ML estimates for known or invented materials (not first-principles results).

According to ML-DFT-r2SCAN, MgO5SrU (C2/c, #15) has a hole effective mass m_p* of 2.66 m_0. At the ML-r²SCAN, averaged at 300 K, over all directions level, Fe3Ga2O15Y5 (Pnma, #62) shows an average effective mass of holes of 2.58 m_0. At the ML-r²SCAN+rVV10 level, AlI2InTe2 (Pc, #7) shows a hole effective mass m_p* of 1.11 m_0. According to ML-HSE06 with spin-orbit coupling where it matters, averaged at 300 K, MgPbSe2 (R-3m, #166) has a direction-averaged hole mass from HSE06 of 0.280 m_0.